Estimated by a model fitted to DFT

* P63/mmc Re(0001) on Pm-3m PaIr3(100): ML-predicted r2SCAN+rVV10 work of separation 5.04 J/m²
* Cu₂ZnSiS₄(010) on top of hexagonal GaN(101̄0): ML-predicted r2SCAN+rVV10 work of separation 0.73 J/m²
* Pd₂Si(0001) on top of hexagonal MoTe₂(0001): ML-predicted r2SCAN+rVV10 (remark: this method failed a lab check: work of separation) work of separation 0.94 J/m²
* CdP₂(100) on top of NaMgF₃(101): ML-predicted r2SCAN+rVV10 work of separation 0.53 J/m²